Estimates for ideal, clean interfaces

R-3m MoB2(10-14) on I41/amd Sn(110) | surrogate r2SCAN+rVV10 | work of separation (WoS): 2 J/m^2
Fd-3m ScNi2(100) on I4/mcm Hf2Si(001) | surrogate r2SCAN+rVV10 | work of separation (WoS): 4.32 J/m^2